Estimated by a model fitted to DFT

rutile TiO2, nearest-neighbor pair of a vacant Ti site and a P atom occupying a Ti site by ML-estimated HSE06 (remark: shallow levels aren't counted) => position of the +1/-3 level above the VBM 1.01 eV
diamond cubic Si (Fd-3m), interstitial Fe next to interstitial K by ML-estimated HSE06 => binding energy in the neutral charge state 0.19 eV
Cu2O, Zn in interstitial configuration [+2], cuprite by ML-estimated r2SCAN => migration enthalpy 0.34 eV
monoclinic HfO2, carbon substituting for hafnium paired with a tin atom occupying a hafnium site by surrogate HSE06 => binding energy (positive if they attract) (C_Hf(+2) + Sn_Hf(0) → C_Hf–Sn_Hf(+2)) 0.5 eV
zinc-blende GaP, Cu interstitial beside O at a P site by estimated HSE06 => binding energy evaluated at mid-gap 0.64 eV
zircon-type HfSiO4, Ta substituting for Si next to Ti replacing a Hf atom by ML-predicted HSE06 => binding energy of the -1 complex 0.73 eV
bixbyite In2O3 (Ia-3), N replacing an O atom beside Cl replacing an O atom by ML-estimated HSE06 => energy released by the reaction Cl_O(+1) + N_O(+2) → Cl_O–N_O(+3) -0.64 eV
ZrO2 (P42/nmc), Re migration by the interstitial mechanism, tetragonal, charge +2 by surrogate r2SCAN => migration barrier 2.36 eV
zinc-blende GaSb, complex of an interstitial Cr atom and a single Cd atom replacing Ga at nearest-neighbour separation by estimated HSE06 => reaction energy gain for Cd_Ga(-1) + Cr_i(+2) → Cd_Ga–Cr_i(+1) 0.63 eV
HfZrO4 (Pc), Si on Hf's site next to interstitial N, an ordered alloy by surrogate HSE06 => pair binding energy (Si_Hf(0) + N_i(+1) → Si_Hf–N_i(+1)) 1.4 eV
β-Ga2O3, nearest-neighbor pair of Sb replacing a Ga atom and a Nb_Ga substitution by estimated HSE06 => reaction energy gain for Nb_Ga(+2) + Sb_Ga(+2) → Nb_Ga–Sb_Ga(+4) -1.23 eV
α-quartz GeO2 (P3121), Fe on Ge's site next to N on O's site by estimated HSE06 (remark: shallow levels aren't counted) => ε(+2/+1) referenced to the valence band edge 1.11 eV
C-type Y2O3, substitutional Si on the Y sublattice beside Li replacing an Y atom by surrogate HSE06 (remark: shallow levels aren't counted) => transition level for +1/0 relative to the VBM 1.35 eV
4H-SiC, Ti in place of one Si atom beside S on the Si site by estimated HSE06 => pair binding energy at total charge +2 0.17 eV
zinc-blende SiGe (F-43m), one Fe atom in place of a host Si atom immediately neighbouring the Sn_Ge substitutional defect, an ordered alloy by surrogate HSE06 => binding energy (positive if they attract) (Fermi level at mid-gap) 0.15 eV
wurtzite ZnO, interstitial Ag atoms with charge +2 by surrogate HSE06 => kinetic barrier to long-range diffusion 0.54 eV